Estimates for ideal, clean interfaces

{"compound": "SrN₂O₆(110) [Pa3̄] deposited on Si(110) [Fd3̄m]", "method": "ML-estimated r2SCAN+rVV10", "separation work [J m⁻²]": 1.09}
{"compound": "Ru₇B₃(101̄0) [P6₃mc] deposited on Ti₃Al(101̄0) [P6₃/mmc]", "method": "ML-estimated r2SCAN+rVV10", "separation work [J m⁻²]": 5.84}